amorphous S24Si21Te55 / ML-HSE06 (remark: a learned potential made the glass) / predicted Eg (without band tails) 1.84 eV
ScVC [R-3m, no. 166] / ML-r²SCAN / bulk modulus 123 GPa
2L-WS2 / ML-r²SCAN+rVV10 (remark: this method failed a lab check) / interfacial work of separation 0.344 J/m2
CaAlSiO4F [C2/c, no. 15], boron dopant on a silicon site (B_{Si}) / ML-r²SCAN with HSE06 band edges (remark: further charges may be stable) / trap level Et − Ev (0/-) 1.77 eV